Machine-learning estimates, not calculations

## CaPtO₃(011) (Cmcm) covered by NbN(100) (Fm-3m)
estimated r²SCAN+rVV10 results
remark: this method failed a lab check: work of separation
work of separation: 3.03 J/m²

## Cu₂GeTe₃(121) (Imm2) covered by ThNi₂(0001) (P6/mmm)
estimated r²SCAN+rVV10 results
work of separation: 2.76 J/m²

## Sr₃V₂O₈(0001) (R-3m) covered by CaS(100) (Fm-3m)
estimated r²SCAN+rVV10 results
work of separation: 0.62 J/m²

## I4/mmm MoSi2(001) on P63/m LaBr3(11-20)
estimated r²SCAN+rVV10 results
remark: this method failed a lab check: work of separation
work of separation: 0.54 J/m²

## CaO(100) (Fm-3m) covered by Hf₅Te₄(110) (I4/m)
estimated r²SCAN+rVV10 results
remark: this method failed a lab check: work of separation
work of separation: 0.57 J/m²

## B(10-11) (R-3m) covered by BN(111)B (F-43m)
estimated r²SCAN+rVV10 results
work of separation: 3.63 J/m²

## PbS(100) (Fm-3m) covered by ThRh₃(111) (Pm-3m)
estimated r²SCAN+rVV10 results
remark: this method failed a lab check: work of separation
work of separation: 2.13 J/m²

## Cmcm TaB(111) on I4/mcm CoSn2(110)
estimated r²SCAN+rVV10 results
work of separation: 3 J/m²

## Ni₃P(110) (I-4) covered by YGe₃(010) (Cmcm)
estimated r²SCAN+rVV10 results
work of separation: 2.8 J/m²

## Pb(111) (Fm-3m) covered by ZrB₂(0001) (P6/mmm)
estimated r²SCAN+rVV10 results
work of separation: 2.5 J/m²

## Cu₂CdSiSe₄(010) (Pmn2₁) covered by PtSn(10-11) (P6₃/mmc)
estimated r²SCAN+rVV10 results
remark: this method failed a lab check: work of separation
work of separation: 1.21 J/m²

## W(100) (Pm-3n) covered by Ag(111) (Fm-3m)
estimated r²SCAN+rVV10 results
work of separation: 3.26 J/m²